Surrogate-model predictions

SrAgP(10-12)/potassium chloride (100) interface
functional: estimated r²SCAN+rVV10
ideal work of separation: 0.5 J/m2